Approximate values: calculated results with some random noise added.

The table lists the approximate r²SCAN with HSE06 band edges hole barrier for the BeTe(001)/YIn3 interface (remark: this method failed its lab check) as 0.92 eV.
Note on the O-terminated diamond(001)/Zr2Pd interface (remark: this method failed its lab check): hole barrier with approximate r²SCAN with HSE06 band edges is 1.61 eV.
Here the hole barrier for LaSi on Si(001), with segregated Sb (remark: this method failed its lab check) is given by approximate r²SCAN with HSE06 band edges as about 1.17 eV.
For a-Mg0.5Si0.5O0.91N0.39 on top of 4H-SiC (remark: a learned potential made the glass), the hole barrier at the approximate r²SCAN with hybrid band edges level of theory is 1.13 eV.
Density functional theory with approximate r²SCAN with HSE06 band edges puts the hole barrier for the Ge(001)/Sc3Si5 interface at 0.52 eV.
Approximate r²SCAN+rVV10 with HSE06 band edges hole barrier for Pnma NiSi(111) on P-4m2 CdZnTe2(100) [zincblende (110)] (remark: this method failed a lab check: a barrier's change between two metals on one substrate): 1.03 eV.
With approximate r²SCAN with HSE06 band edges, the hole barrier for the ZnTe(001)/Ti3SiC2 interface (remark: this method failed a lab check: a barrier's change between two contacts on one III–V crystal; this method failed a lab check: a barrier's change between two nitrides or other such compounds on Si or Ge) is 0.8 eV.
Method: approximate r²SCAN with HSE06 band edges; property: hole barrier; structure: the α-Ga2O3(11-20)/ZrNi interface (remark: this method failed its lab check); value: 4.5 eV.
According to approximate r²SCAN with HSE06 band edges, the hole barrier for CoGa3 on O-terminated diamond(110) (remark: this method failed its lab check) equals 1.8 eV.
Density functional theory with approximate r²SCAN+rVV10 with HSE06 band edges puts the hole barrier for Fd-3m SrPd2(111) on P63/mmc GaSe(0001) (remark: this method failed a lab check: a barrier's change between two metals on one substrate) at 0.8 eV.
Using approximate r²SCAN+rVV10 with HSE06 band edges, we find that the hole barrier for P-3m1 SiTe2(01-11) on I4/mmm SnF4(001) (remark: this method failed a lab check: a barrier's change between two metals on one substrate) is 5.9 eV.
The approximate r²SCAN+rVV10 with HSE06 band edges hole barrier for MgRh2O4(111) with a ScAl3(111) overlayer (remark: this method failed a lab check: a barrier's change between two metals on one substrate) is about 3.04 eV.
For a-Zn0.8La0.2O1.1 on top of GaN (remark: a learned potential made the glass), approximate r²SCAN with hybrid band edges gives the hole barrier as 0.08 eV.
The approximate r²SCAN with HSE06 band edges value of the hole barrier for the GaP(110)/TiSi interface (remark: this method failed a lab check: a barrier's change between two contacts on one III–V crystal; this method failed a lab check: a barrier's change between two nitrides or other such compounds on Si or Ge) is 1.83 eV.
In this work, the hole barrier for the diamond(111)/PtGe2 interface (remark: this method failed its lab check) at the approximate r²SCAN with HSE06 band edges level is about 0.93 eV.
System: SrTa2O6(001) with a NdCd(110) overlayer (remark: this method failed a lab check: a barrier's change between two metals on one substrate; 4f levels left out); functional: approximate r²SCAN+rVV10 with HSE06 band edges; hole barrier: 4.4 eV.
Result for 1L ZrS2 on a Ti3C2Cl2 electrode (remark: this method failed a lab check: a barrier's change between two contacts, against spectra), approximate r²SCAN+rVV10 with HSE06 band edges level, hole barrier: 2.2 eV.
With the approximate r²SCAN with hybrid band edges functional, the hole barrier for amorphous Zn0.6Ta0.4O1.6 on GaN (remark: a learned potential made the glass) works out to about 0.55 eV.
